1. NiPdGa in P4/nmm, no. 129: ML-r2SCAN average linear thermal expansion coefficient at 300 K 13.5 ×10⁻⁶ K⁻¹